Machine-learning estimates for possibly hypothetical materials (not calculations)

crystal & space group & system & method & remark & result \\
\hline
Cd0.0625Mg0.9375Se/In0.9375Ga0.0625As on InP(110) & - & - & ML-HSE06 with spin–orbit coupling & this method failed a lab check & hole barrier from the first layer into the second -1.89 eV \\
TlTa$_6$Se$_8$ & P$\bar{6}$, #174 & - & ML-r2SCAN & - & formation energy -0.78 eV/atom \\
MnI$_4$ & Pbca, #61 & - & ML-r2SCAN+rVV10 & - & electron effective mass 1.99 m_e \\
DyZnAl & P6$_3$/mmc, #194 & (20$\bar{2}$1) face & ML-r2SCAN+rVV10 & - & surface energy 1.49 J/m2 \\
AgPtF$_6$ & C2/c, #15 & - & ML-HSE06 & - & predicted band gap 1.45 eV \\
CuCdGaS$_3$ & Cm, #8 & Li$_\text{Cd}$ center & ML-r2SCAN with HSE06 band edges & further charges may be stable & transition level above valence band (0/-1) 0.14 eV \\
NaAgCl$_4$ & Pnna, #52 & - & ML-r2SCAN+rVV10 & without LO-TO splitting & highest zone-center phonon 337 cm-1 \\
Mo(110) on RuO2(100) (rutile structure) & - & - & ML-r2SCAN+rVV10 & this method failed a lab check & work of separation 4.48 J/m² \\
glassy 32.6Y$_2$O$_3$–51.9SiO$_2$–15.6Al$_2$O$_3$ (mol%) & - & - & ML-HSE06 & a learned potential made the glass & predicted gap with tail states 5.58 eV \\
monolayer BiOBr on NiSi2(111) & - & - & ML-r2SCAN+rVV10 & - & unrelaxed work of separation 0.27 J/m² \\
P2$_1$/m V$_2$O$_5$ (001) covered by C2/m ZnV$_2$O$_6$ (201) & - & - & ML-r2SCAN+rVV10 & this method failed a lab check & work of separation 0.26 J/m² \\
Li$_8$Ta$_2$O$_9$ & P$\bar{1}$, #2 & Dy$_\text{Li}$ center, under the most favorable growth conditions for the defect & ML-r2SCAN with HSE06 band edges & further charges may be stable & formation energy with Fermi level in mid gap -1.40 eV \\
Sb3Te & Pmm2 & (001) surface & ML-r2SCAN+rVV10 & - & surface energy 0.35 J/m2 \\
Ag2SnGeS4 & Pmn21 & In on Sn's site & ML-r2SCAN with HSE06 band edges & further charges may be stable & transition level above valence band (+1/0) 0.74 eV \\
Hf$_5$W$_4$Mn & P4/mmm, #123 & - & ML-r2SCAN & - & bulk modulus 157 GPa \\
Na2HfWO6 & Pc & neutral O vacancy, O-rich & ML-r2SCAN & - & formation energy 5.62 eV \\
amorphous Si73B13Zr14 & - & - & ML-r2SCAN & a learned potential made the glass & formation energy 0.10 eV/atom \\
In$_x$Ga$_{1-x}$P (x = 0.9375)/In$_x$Al$_{1-x}$As (x = 0.875), strained to InP (001) & - & - & ML-HSE06 with spin–orbit coupling & this method failed a lab check & hole barrier from the first layer into the second -0.47 eV \\
ErHf$_2$Rh$_3$ & P4/mmm, #123 & - & ML-r2SCAN & - & formation energy -0.94 eV/atom \\
MnTl$_2$Sn$_6$Se$_9$ & P$\bar{1}$, #2 & - & ML-r2SCAN and r2SCAN+rVV10 & - & static dielectric constant 53.5 \\
P$\bar{3}$m1 Nd$_2$O$_2$Se (0001)/Pnma SrCaGe (001) heterointerface & - & - & ML-r2SCAN+rVV10 with HSE06 band edges & 4f levels left out & valence offset (film less substrate) -2.19 eV \\
Na2NbO3F & I4mm & - & ML-r2SCAN & - & hole mass 1.66 m_e \\
amorphous Ge18In21Se48Te13 & - & - & ML-r2SCAN & a learned potential made the glass & static dielectric constant 17.7 \\
amorphous Zr89La11 oxynitride with 30% N & - & - & ML-r2SCAN & a learned potential made the glass & static dielectric constant 27.6 \\
Re2Rh & Cmcm & - & ML-r2SCAN & - & plasma frequency 5.62 eV \\
amorphous Ta75Co8Si17 & - & - & ML-r2SCAN & a learned potential made the glass; the modulus is about 15% above a fully relaxed glass's & Young's modulus 174 GPa \\
Al$_3$Ga$_3$Sb$_4$As$_2$ & Cmmm, #65 & - & ML-HSE06 & - & predicted band gap 0.96 eV \\
Er3CrS6 & Pnnm & - & ML-r2SCAN+rVV10 & - & hole mass 0.81 m_e \\
melt-quenched amorphous Co$_{77}$B$_{15}$Hf$_8$ & - & - & ML-r2SCAN & a learned potential made the glass; the modulus is about 15% above a fully relaxed glass's & Young's modulus 165 GPa \\
CTlO3 & Imma & - & ML-HSE06 & - & predicted band gap 3.05 eV \\
Pm$\bar{3}$n Nb$_3$Pt (110)/P6$_3$/mmc MoTe$_2$ (0001) contact & - & - & ML-r2SCAN+rVV10 with HSE06 band edges & this method failed a lab check & electron barrier 0.43 eV \\
AlAsO4 & P21/c & (001) surface & ML-r2SCAN & - & ionization potential 8.11 eV \\